compound & symmetry & case & method & remark & result \\
\hline
Li3USn2S6 & C2/m & Li(i) defect, growth conditions most conducive to defect formation & ML-r2SCAN with HSE06 band edges & further charges may be stable & formation energy for E_F in the middle of the band gap 0.48 eV \\
VWO4 & P2/c & antisite vanadium on the W sublattice & an ML model of the study of a defect (r2SCAN, against HSE06's band edges) & further charges may be stable & ΔE_f of the defect at midgap under optimal growth conditions for its formation 0.63 eV \\
Ba5TeS4 & R-3m & Ba on S's site, in the growth that favours it most & ML-r2SCAN with HSE06 band edges & further charges may be stable & formation energy for E_F in the middle of the band gap 1.12 eV \\
MoTe2 & P-6m2 & vanadium atom occupying a Te lattice site, growth conditions most conducive to defect formation & ML-r2SCAN+rVV10 with HSE06 band edges & further charges may be stable & formation energy for E_F in the middle of the band gap 2.92 eV \\